At the ML-DFT-r2SCAN level, BaMgSe2 (Cm) (remark: without LO-TO splitting) shows an ω_max(Γ) of 310 1/cm.
At the ML model of a dielectric-dependent hybrid with spin–orbit coupling level, K0.5Na0.5NbO3/K0.5Ag0.5Ta0.25Nb0.75O3 on LaScO3(001) (remark: this method failed a lab check) shows a valence band offset (K0.5Na0.5NbO3 relative to K0.5Ag0.5Ta0.25Nb0.75O3) of -0.10 eV.